# Values estimated by a neural network for known or invented materials (not simulated directly)

When Zn2BAsN4 (Pmn21) is calculated with ML-DFT-HSE06, the predicted minimum direct band gap is 3.62 eV.
We ran ML-r2SCAN+rVV10 on La2PtTeSe (R-3m) and found that its predicted minimum direct band gap is 1.35 eV.